Estimates, from a fitted model

Columns: ML-estimated band gap [electron-volts]; ML-estimated total thermal conductivity [W/(m K)]
Si2.85Ge0.15N4 is 5.23 36.4
ZnIn4Sb4Se (R3m) is 0.43 3.66
In2 Na2 Se6 Si1 is 2.64 0.94
Hg3 K2 S4 Sn2 Te4 is 1.65 0.417
As2 Cl3 La5 O9 is 4.29 2.18
Ce3Lu0.05Ag0.95SiS7 is 2.30 0.94
Ba3CoSb2S4.5O4.5 (P63/mmc) is 1.66 1.12
Eu2Zn0.95Cu0.05Ge2S6O is 2.35 1.37
C1 Ce2 I1 N3 is 2.53 3.15
Ga1.88Fe0.12O3 is 4.09 7.9
Bi0.49Y0.51VO4 is 2.61 2.34
Ag2S4SiCd0.1Zn0.9 is 3.12 0.54
V1.2P1.8O4 is 1.70 4.68
PtP0.2Sb1.8 is 0.11 6.5
Ba1 Cu1 Se3 Y1 (Cmcm) is 2.02 1.26
Sr0.1Ca0.9AgAs is 0.54 1.28